Ac15BiGa16O48 (R32); ML-HSE06; estimated energy band gap: 4.43 eV
CoNiAgGeAu₄ (I4mm); ML-r2SCAN; estimated energy band gap: 0.00 eV